| crystal | symmetry | method | plasma frequency [eV] |
|---|---|---|---|
| monoclinic CoSn3Br3 | P21/m, no. 11 | ML-r2SCAN+rVV10 | 0.76 |